formula & symmetry & functional & remark & result \\
\hline
Ta3Ir2Ga & Cmmm & ML-r2SCAN meta-GGA & - & bare plasma frequency ω_pl 4.94 eV \\
DyPaO4 & P4/mmm & ML-r2SCAN meta-GGA & - & formation energy from the elements -3.92 eV/atom \\
bilayer FeAs2Te4 & - & ML-r2SCAN+rVV10 & this method failed a lab check & work of adhesion 0.348 J m-2 \\
triclinic H26C27N6O7 & P-1, no. 2 & ML-r2SCAN and r2SCAN+rVV10 & - & static dielectric constant 4.22 \\